Estimates, from a fitted model

# ML-estimated modulus of compression [gigapascals]; ML-estimated Debye temperature [kelvins]; ML-estimated shear modulus μ [GPa]
RbGa₂As₅O₁₆: 52 383 34.2
Mo₅P₄I₄ (No. 87): 49.0 218 28.1
Gd₂Ru₂Se₇: 81 239 36.9
NiN₂: 208 632 125
HfClO: 47.6 242 32.2
Sr3YbSiIO5: 72 317 41.2
ZrTi₂: 98 305 36.1
Sn₅B₆: 108 412 73
Na₀.₀₃₇₁TaN₀.₈₈₉₉: 316 420 159
Cs₂CrI₅: 10.5 99.6 5.3
SmCo4P12: 154 597 112
Sc₂Sn₂S₇: 41.6 282 24.6
Ni₄Sb₉.₀₇Sn₂.₉₃: 80 235 40.1
HfCo8S8 (Fm-3m): 117 403 60
GdTi₅: 84 323 40.3
Sc₂C₉O₁₂: 27.6 307 11.4
Pd₃Pt₁₁: 266 246 65
Cr₄B: 223 699 159
ErMg3 (Pm-3m): 44.7 311 27.7
Al0.96Te0.04: 75 417 31.5
Sc2Br3N: 30.5 227 19.2
Sn₂IrF₈: 31.3 236 19.3
Cu₂VO₃(AsO₄): 62 375 32.8
LaAg₁.₆₅Cu₀.₅₅Ge₂: 85 294 42.3